Estimates for ideal, clean interfaces

Pm-3m YPd3(110) on P4/mbm V3B2(201) by estimated r²SCAN+rVV10 -> work per unit area to separate the interface into two free surfaces 4 J m⁻²
TiSb2 (112) (I4/mcm) on a B13C2 (0001) (R-3m) substrate by estimated r²SCAN+rVV10 -> work per unit area to separate the interface into two free surfaces 2.68 J m⁻²
W2C (010) (Pbcn) on a CuAlSe2 (101) (I-42d) substrate by estimated r²SCAN+rVV10 (remark: this method failed a lab check: work of separation) -> work per unit area to separate the interface into two free surfaces 2.57 J m⁻²
AuZn (110) (Pm-3m) on a Ga2O3 (100) (C2/m) substrate by estimated r²SCAN+rVV10 (remark: this method failed a lab check: work of separation) -> work per unit area to separate the interface into two free surfaces 0.71 J m⁻²
LuIr2 (111) (Fd-3m) on a MoTe2 (0001) (P63/mmc) substrate by estimated r²SCAN+rVV10 (remark: this method failed a lab check: work of separation) -> work per unit area to separate the interface into two free surfaces 1.43 J m⁻²
interface between La (001) and ThO2 (110) by estimated r²SCAN+rVV10 (remark: this method failed a lab check: a work of adhesion's change between two substrates) -> reversible work per unit area to separate the interface into two free surfaces 1.5 J m⁻²
Li (100) (Im-3m) on a ScAlN2 (110) (Pmc21) [wurtzite (10-10)] substrate by estimated r²SCAN+rVV10 (remark: this method failed a lab check: work of separation) -> work per unit area to separate the interface into two free surfaces 1.44 J m⁻²
Sr3SnO (100) (Pm-3m) on a PtAs2 (100) (Pa-3) substrate by estimated r²SCAN+rVV10 (remark: this method failed a lab check: work of separation) -> work per unit area to separate the interface into two free surfaces 1.77 J m⁻²